Estimates, from a fitted model

# ML-estimated lattice constant c [Å]; ML-estimated atomic volume Ω [Å³]; ML-estimated thermal conductivity [W/(m K)]; ML-estimated Debye characteristic temperature [K]
Hf3In3Au7 (space group P63/m, #176) 5.30 18.51 20.8 170
Sr3Dy4O9 (space group R3, #146) 22.06 15.79 2.02 380
Hg2GeSiN4 (space group I-4, #82) 7.58 12.85 5.3 380
TbGa3B4O12 (space group R32, #155) 7.92 9.55 4.72 590
Na1.76Li2.24H8N4 (space group I-4) 9.61 9.38 2.55 460
ErGe2Rh3 (space group P6/mmm, #191) 4.195 16.28 19.8 380
CeYSn3Rh (space group P63/mmc, #194) 7.89 24.1 2.94 240
YMoN3 (space group R3c, #161) 11.61 13.11 8.1 430